Surrogate-model predictions

Q: What does surrogate HSE06 give for interstitial Na next to an O interstitial in wurtzite AlN (P63mc) (remark: shallow levels aren't counted)?
A: The E_C − ε(+1/-1) is 3 eV.

Task: estimate the ML-estimated HSE06 result for Y on Hf's site next to interstitial K in monoclinic HfO2 (remark: shallow levels aren't counted).
Answer: transition level below conduction band (0/-2) 0.01 eV

Task: estimate the estimated HSE06 result for Si at a site normally held by Al and the Cu_i defect side by side in zinc-blende AlAs (remark: shallow levels aren't counted).
Answer: E_C − ε(+2/0) 0.69 eV

Task: estimate the ML-estimated HSE06 result for the 1NN complex of one Cd atom in place of a host Al atom with Zr on the Al sublattice in α-Al2O3 (R-3c) (remark: shallow levels aren't counted).
Answer: distance of the -1/-2 level below the conduction band 0.39 eV